Task: estimate the ML-r2SCANh result for BiIn3O6 (Ia-3) (remark: without LO-TO splitting).
Answer: ω_max(Γ) 595 cm-1

Task: estimate the ML-r2SCAN+rVV10 result for the (210) surface of Cd5Te4Se (I-4).
Answer: ionisation energy 5.61 eV

Task: estimate the ML-r²SCAN result for Ba2Sr3(10-14) (R-3m).
Answer: electron work function 2.41 eV

Task: estimate the ML-HSE result for ZrSnPo (I4/mmm).
Answer: estimated bandgap energy 0.00 eV

Task: estimate the ML-r2SCAN+rVV10 with HSE06 band edges result for a Hg antisite on the Te site in ZnHg3Te4 (P-43m) (growth conditions giving the lowest defect formation energy) (remark: further charges may be stable).
Answer: formation energy ΔEf with the Fermi level at the center of the bandgap 1.15 eV

Q: What does ML-r²SCAN give for Ir in Au at 900 K?
A: The GB segregation free energy is -0.06 eV.

Q: What does an ML model of a dielectric-dependent hybrid + spin-orbit coupling give for K0.5Na0.5Ta0.5Sb0.5O3/Sr0.5Ca0.5Zr0.25Sn0.75O3 on SrTiO3(001) (remark: this method failed a lab check)?
A: The conduction band offset (second layer relative to the first layer) is 0.32 eV.

Task: estimate the ML-r²SCAN result for the (Ba_Ge + Ge_Ba) defect complex in Ba2InGe (P2_1/m) (charge: 0).
Answer: formation energy of a close antisite pair 2.84 eV

Task: estimate the ML-r2SCAN+rVV10 with HSE06 band edges result for Fm-3m LaBi(100) on I-4 ZnIn2Te4(100) (remark: this method failed a lab check).
Answer: n-type SBH 0.45 eV

Q: What does ML-r²SCAN give for LaNS (Pnma)?
A: The electronic contribution to the dielectric constant from r2SCAN is 7.53.

Q: What does ML-r²SCAN give for SrPdSn (Pnma)?
A: The modulus of rigidity (G) is 25.1 GPa.

Task: estimate the ML-r2SCAN with HSE06 band edges result for PdTe2/ZnSe(110) (remark: this method failed a lab check).
Answer: n-type SBH 1.38 eV

Task: estimate the ML-HSE result for As vacancy in NbGa24BiAs11P11 (Pbcm) (remark: further charges may be stable).
Answer: transition level ε(0/−1) measured from the VBM 0.37 eV

Task: estimate the ML-r2SCAN+U result for Sr2MnZr2O7 (P-421m).
Answer: average linear thermal expansion coefficient at room temperature 9.7 10⁻⁶/K

Task: estimate the ML-r2SCAN+rVV10 with HSE06 band edges result for P63/mmc Pt2Si3(10-10) on P-4m2 HgCdTe2(001) [zincblende (100)] (remark: this method failed a lab check).
Answer: n-type SBH -0.17 eV

Q: What does ML-r2SCAN on a learned potential's paths give for Eu vacancy diffusion in EuRhGe3 (I4mm) (path: the easiest)?
A: The diffusion barrier is 2.26 eV.

Q: What does ML-r2SCAN with HSE06 band edges give for an interstitial H atom in CaFe2O4-type SrSc2O4 (growth conditions giving the lowest defect formation energy) (remark: further charges may be stable)?
A: The formation energy ΔEf with the Fermi level at the center of the bandgap is 0.97 eV.

Task: estimate the ML-r2SCAN with HSE06 band edges result for Nb6C5/GaAs(110) (remark: this method failed a lab check).
Answer: n-type SBH 0.43 eV

Q: What does ML-HSEsol give for CaGa2P3H3Te (Cmc2_1)?
A: The electronic part of the relative permittivity (εel) is 6.43.

Q: What does ML-r²SCAN give for amorphous GeTeSe (atomic ratio Ge:Te:Se = 29:55:16) (remark: a learned potential made the glass)?
A: The zero-frequency dielectric constant is 21.1.

Q: What does ML-r²SCAN give for amorphous Si71B17Al12 oxide (remark: a learned potential made the glass)?
A: The zero-frequency dielectric constant is 3.96.

Q: What does ML-r²SCAN give for CrSb2P3Se6S6 (I-4)?
A: The electronic contribution to the dielectric constant from r2SCAN is 7.37.

Task: estimate the ML-r²SCAN result for Y2Al7In9Se19(20-1) (C2/m).
Answer: surface energy γ 0.16 J m⁻²

Task: estimate the ML-r²SCAN result for BaMg4As3 (P4/mmm).
Answer: E_f -0.88 eV per atom

Q: What does ML-r²SCAN give for Zr6RuBi2 (P-62m)?
A: The modulus of rigidity (G) is 53 GPa.

Q: What does an ML model of a learned potential give for amorphous Si51Y49 oxide?
A: The density is 3.81 g/cc.

Q: What does ML-r²SCAN give for the HfO2/Ru3Mo interface (remark: a learned potential made the glass; this method failed a lab check)?
A: The effective workfunction Φ_eff is 4.25 eV.

Q: What does ML-r²SCAN give for crystalline Nb3Ni on amorphous ZrO2 (remark: a learned potential made the glass)?
A: The unrelaxed work of separation is 3.45 J m⁻².

Q: What does ML-r²SCAN give for InGa7Co16Sn7SbAu8 (P3m1)?
A: The E_f is -0.04 eV per atom.

Task: estimate the ML model of the study of a defect (r2SCAN, against HSE06's band edges, with one trapped carrier's self-interaction removed) result for B incorporated on the Si sublattice in MgCdSi2P4 (I-4) (remark: further charges may be stable).
Answer: defect formation energy E_f (EF at midgap, most favorable chemical potentials) 1.52 eV

Task: estimate the ML-DD-RSH-CAM result for an interstitial H atom in PbTiO3 (I4/m) (remark: further charges may be stable).
Answer: transition level ε(0/−1) measured from the VBM 3.90 eV

Q: What does ML-r2SCAN+rVV10 with HSE06 band edges give for a SiC(110) [F-43m]/SiC2N4(110) junction?
A: The valence band offset (film relative to the substrate) is 1.01 eV.